Surrogate-model predictions

| compound | functional | remark | W<sub>sep</sub> [J/m^2] |
|---|---|---|---|
| Cmcm TaB(010) on Pm-3n Cr3Si(111) | ML-predicted r2SCAN+rVV10 | - | 5.93 |
| Os(0001) on Mo-ended Mo3Si(001) (A15 structure) | ML-predicted r2SCAN+rVV10 | this method has passed no lab check, and failed one on pairs that react | 4.39 |
| MnAs(10-10) [P6<sub>3</sub>/mmc]/Au(111) [Fm-3m] | ML-predicted r2SCAN+rVV10 | - | 1.55 |
| ZrW<sub>2</sub>(110) [Fd-3m]/LuIr<sub>2</sub>(110) [Fd-3m] | ML-predicted r2SCAN+rVV10 | - | 6.22 |
| Fm-3m HoTe(100) on P63/mmc PtSn(10-11) | ML-predicted r2SCAN+rVV10 | - | 2.01 |
| NbRh<sub>3</sub>(100) [Pm-3m]/SnO(001) [P4/nmm] | ML-predicted r2SCAN+rVV10 | this method failed a lab check: work of separation | 2.49 |
| Hf(10-10) [P6<sub>3</sub>/mmc]/Pt(100) [Fm-3m] | ML-predicted r2SCAN+rVV10 | - | 6.74 |
| Pnnm NiSb2(010) on C2/m Pt3Si(110) | ML-predicted r2SCAN+rVV10 | - | 1.99 |
| BaO(100) [Fm-3m]/Cu<sub>2</sub>ZnGeTe<sub>4</sub>(001) [I-4] | ML-predicted r2SCAN+rVV10 | - | 1.03 |
| P4/mbm YB4(110) on P4/nmm PrOI(001) | ML-predicted r2SCAN+rVV10 | this method failed a lab check: work of separation | 0.53 |
| Nb<sub>5</sub>Si<sub>3</sub>(110) [I4/mcm]/W<sub>2</sub>C(010) [Pbcn] | ML-predicted r2SCAN+rVV10 | - | 5.84 |
| CoGe(100) [C2/m]/Ta<sub>2</sub>Si(211) [I4/mcm] | ML-predicted r2SCAN+rVV10 | - | 3.86 |
| K(110) in contact with rutile-structured GeO<sub>2</sub>(100) | ML-predicted r2SCAN+rVV10 | this method failed a lab check: a work of adhesion's change between two substrates | 1.11 |
| P63/mmc Hf(10-11) on Pm-3m TmIn3(100) | ML-predicted r2SCAN+rVV10 | - | 2.91 |
| ScPt(111) [Pm-3m]/CaCl<sub>2</sub>(110) [Pnnm] | ML-predicted r2SCAN+rVV10 | this method failed a lab check: work of separation | 0.6 |
| Be(0001) [P6<sub>3</sub>/mmc]/YB<sub>6</sub>(111) [Pm-3m] | ML-predicted r2SCAN+rVV10 | - | 2.57 |
| Rh(111) [Fm-3m]/CaH<sub>2</sub>(100) [Pnma] | ML-predicted r2SCAN+rVV10 | this method failed a lab check: work of separation | 2.48 |
| MoO<sub>2</sub>(101) [P4<sub>2</sub>/mnm]/La(100) [Fm-3m] | ML-predicted r2SCAN+rVV10 | - | 3.4 |
| RuB<sub>2</sub>(100) [Pmmn]/ZnSe(111)B [F-43m] | ML-predicted r2SCAN+rVV10 | this method failed a lab check: work of separation | 1.33 |
| ScRh<sub>3</sub>(110) [Pm-3m]/LaTaO<sub>4</sub>(001) [P2<sub>1</sub>/c] | ML-predicted r2SCAN+rVV10 | this method failed a lab check: work of separation | 1.95 |
| TiC(100) [Fm-3m]/WC(10-10) [P-6m2] | ML-predicted r2SCAN+rVV10 | - | 3.2 |
| Pt(110) [Fm-3m]/YSi<sub>2</sub>(001) [I4<sub>1</sub>/amd] | ML-predicted r2SCAN+rVV10 | - | 4.97 |
| Ti<sub>2</sub>InN(0001) [P6<sub>3</sub>/mmc]/NbC(100) [Fm-3m] | ML-predicted r2SCAN+rVV10 | - | 4.05 |
| Pb(111) on MoO2(100) (tugarinovite structure) | ML-predicted r2SCAN+rVV10 | this method has passed no lab check, and failed one on pairs that react | 0.63 |
| Li<sub>2</sub>O(111) [Fm-3m]/NaLuS<sub>2</sub>(10-14) [R-3m] | ML-predicted r2SCAN+rVV10 | - | 0.61 |
| Pd(111) [Fm-3m]/BaS<sub>3</sub>(100) [P-42<sub>1</sub>m] | ML-predicted r2SCAN+rVV10 | this method failed a lab check: work of separation | 1.61 |
| LaMg<sub>2</sub>(111) [Fd-3m]/Au(111) [Fm-3m] | ML-predicted r2SCAN+rVV10 | - | 3 |
| Cu<sub>2</sub>GeTe<sub>3</sub>(121) [Imm2]/BaSb<sub>2</sub>O<sub>6</sub>(11-20) [P-31m] | ML-predicted r2SCAN+rVV10 | this method failed a lab check: work of separation | 1.05 |
| NbGe<sub>2</sub>(0001) [P6<sub>2</sub>22]/HfO<sub>2</sub>(001) [P4<sub>2</sub>/nmc] | ML-predicted r2SCAN+rVV10 | this method failed a lab check: work of separation | 1.5 |
| NbIr<sub>3</sub>(100) [Pm-3m]/LaZn(100) [Pm-3m] | ML-predicted r2SCAN+rVV10 | - | 4.55 |
| K(110) on ZnAl2O4(001) (spinel structure) | ML-predicted r2SCAN+rVV10 | this method failed a lab check: a work of adhesion's change between two substrates | 0.87 |
| Fm-3m Co2FeAl(100) on C2/m Ni3Sn4(001) | ML-predicted r2SCAN+rVV10 | - | 4.02 |